Predictions of a model fitted to DFT for known or invented materials:

Within ML-r2SCAN+rVV10, LiUHg₂Te₂S₃ [C2/c, no. 15] is found to have an electron density of states mass of 4.8 m_e.
La₂Cu₂Ag₂Se₄S [P1̄, no. 2] was studied in ML-r²SCAN, where its electron density of states mass equals 0.49 m_e.
Li₄PbIrO₆ [C2, no. 5] was studied in ML-r2SCAN+U, where its electron density of states mass equals 5.5 m_e.
Bi₂Pd₄O₁₁ [C2/m, no. 12] was studied in ML-r²SCAN, where its electron density of states mass equals 2.22 m_e.
Within ML-r2SCAN+rVV10, C13H16O3 [P21] is found to have an electron density of states mass of 7.6 m_e.
Within ML-r2SCAN+rVV10, C₆S₄At₄ [P1̄, no. 2] is found to have an electron density of states mass of 2.8 m_e.
Within ML-r²SCAN, sibirskite (CaBO₂(OH)) is found to have an electron density of states mass of 0.58 m_e.
Mg₄Sb₂O [I4/mmm, no. 139] was studied in ML-r²SCAN, where its electron density of states mass equals 0.41 m_e.
RbCu2ICl2 [P21/m] was studied in ML-r2SCAN+rVV10, where its electron density of states mass equals 0.38 m_e.
Within ML-r2SCAN+rVV10, Mg₃GaAlTe₄ [I4̄m2, no. 119] is found to have an electron density of states mass of 0.67 m_e.
K5Ta(CN)8 [I-4] was studied in ML-r²SCAN, where its electron density of states mass equals 3.9 m_e.
Within ML-r2SCAN+rVV10, Rb2CaCeBr8 [P2/m] is found to have an electron density of states mass of 37 m_e.
Within ML-r²SCAN, Bi₂Si₄O₁₁ [Cmcm, no. 63] is found to have an electron density of states mass of 2.06 m_e.
Ag₂WTe₄O₁₂ [C2/c, no. 15] was studied in ML-r²SCAN, where its electron density of states mass equals 4.9 m_e.
Ca₄Sb₄O₁₁F₂ [C2/c, no. 15] was studied in ML-r²SCAN, where its electron density of states mass equals 1.71 m_e.
Si₂P₂Se₆ [P2₁/c, no. 14] was studied in ML-r2SCAN+rVV10, where its electron density of states mass equals 1.58 m_e.
RbCsIn₂I₄ [P2/m, no. 10] was studied in ML-r2SCAN+rVV10, where its electron density of states mass equals 0.52 m_e.
K₄Ba₃Zn₄H₁₈ [P4/mmm, no. 123] was studied in ML-r²SCAN, where its electron density of states mass equals 1.12 m_e.
Pr₄NSe₃Cl₃ [P6₃mc, no. 186] was studied in ML-r²SCAN, where its electron density of states mass equals 5.7 m_e.
Within ML-r2SCAN+U, V₂MoO₆ [C2/m, no. 12] is found to have an electron density of states mass of 2.9 m_e.
Within ML-r2SCAN+rVV10, Ba₇SrCa₄Sb₈ [P2₁/c, no. 14] is found to have an electron density of states mass of 1.20 m_e.
Within ML-r²SCAN, Ra2Nd2Cu2Ti2O11 [P4/mmm] is found to have an electron density of states mass of 2.7 m_e.
Ba₂RhF₈ [C2/m, no. 12] was studied in ML-r²SCAN, where its electron density of states mass equals 17.9 m_e.
CsK(OH)₂ [I4/m, no. 87] was studied in ML-r²SCAN, where its electron density of states mass equals 0.45 m_e.
Ba₂In₂Se₅ [Pna2₁, no. 33] was studied in ML-r2SCAN+rVV10, where its electron density of states mass equals 0.27 m_e.
Within ML-r²SCAN, Li₆Sn₂O₇ [C2/c, no. 15] is found to have an electron density of states mass of 0.49 m_e.
Ba₅Nd₆Sm₄Co₅O₂₅ [P1̄, no. 2] was studied in ML-r2SCAN+U, where its electron density of states mass equals 2.8 m_e.
Within ML-r²SCAN, K2NaLi5Be2H12 [C2/c] is found to have an electron density of states mass of 1.26 m_e.
CsNbO3 [P4mm] was studied in ML-r²SCAN, where its electron density of states mass equals 1.30 m_e.
NaCaMoO₄Cl [P2₁/m, no. 11] was studied in ML-r²SCAN, where its electron density of states mass equals 4.9 m_e.
Ba₂SbO₂SeBr [P2₁/m, no. 11] was studied in ML-r2SCAN+rVV10, where its electron density of states mass equals 1.34 m_e.
Within ML-r2SCAN+rVV10, Ag2BiH33C25N3 [Cmcm] is found to have an electron density of states mass of 6.2 m_e.